A fitted model's guesses for materials that may not exist:

Calculations on ordered Hf1.5Zr0.5Rh in P4mm with ML-DFT-r2SCAN yield a bandgap calculated with spin–orbit coupling (SOC) of 0.00 eV.